Read every value below as a machine-learned estimate of what the stated method would give, not as a calculation or measurement. Some random noise has been added.

The predicted segregation energy for a single Mo interstitial located at the SiGe(110)/TiCu2Al boundary (remark: an idealized interface), using estimated r2SCAN meta-GGA, is about -2.67 eV.
Modelling the Pt2Si/Si(110) interface with substitutional Al (remark: an idealized interface) with estimated r2SCAN meta-GGA, one finds that the segregation energy per dopant atom is -1.7 eV.
Result for the S-As pair (S<sub>O</sub>–As<sub>Si</sub>) in zircon-type ZrSiO<sub>4</sub>, estimated HSE06 hybrid DFT level, binding energy of the complex (isolated defects minus complex) for neutral defects: 0.2 eV.
In the case of Ti on B's site next to interstitial N in cubic BAs (F-43m), the Eb for neutral defects (energy cost of separating the pair) from estimated HSE06 hybrid DFT is about 3.3 eV.
The value we adopt for the estimated r2SCAN meta-GGA bulk-to-interface transfer energy (dopant energy at the best interface site minus that in the semiconductor) of the Cu interstitial at the interface that Si(110) forms with VSi2 (remark: an idealized interface) is -1.5 eV.
Method: estimated r2SCAN meta-GGA; property: impurity-modified work of separation; structure: a film of Ti(0001) on ScN(001) (rock salt type) with F impurities at 4.0e14 cm⁻² at the interface (remark: not checked against measurements); value: 2.4 J m-2.
Based on estimated HSE06 hybrid DFT, the interstitial binding energy (relative to the existing neutral cluster and a distant neutral interstitial, positive if bound) for Au at an interstitial site attached to the vacancy-dopant cluster Al4V in Si-I is estimated at 4.48 eV.
The relaxed separation energy per unit area obtained with estimated r2SCAN meta-GGA for Zn(0001) deposited over 0.20 ML of C on LiGaO2(100) (β-NaFeO2 type) (remark: not checked against measurements) is 1.31 J m-2.
Turning to the Pd(111)/BeO(10-10) (wurtzite type) stack with 1.1e15 atoms/cm² of B between the layers (remark: this method failed a lab check: a work of adhesion's change between two substrates), the estimated r²SCAN+rVV10 relaxed adhesion energy (work per area to split the interface, minimized over which surface keeps the impurity) amounts to about 0.5 J m-2.
Going by estimated r²SCAN+rVV10, the work of separation (relaxed, with the impurity staying on whichever surface gives the lower energy) for Sb(0001) bonded to W2C(111) (ζ-Fe2N type) with 1.0e15 B atoms per square centimetre in between (remark: this method has passed no lab check, and failed one on pairs that react) should be about 1.34 J m-2.
Going by estimated HSE06 hybrid DFT, the binding energy (positive if they attract) (between neutral defects) for the aluminum–molybdenum complex (Al_i–Mo_i) in gallium antimonide (GaSb) should be 0.79 eV.
For PbWO4(101) (scheelite type) covered first with 6.5 H atoms per square nanometre and then with Cr(110) (remark: not checked against measurements), the relaxed work of adhesion expected from estimated r2SCAN meta-GGA is 0.76 J m-2.
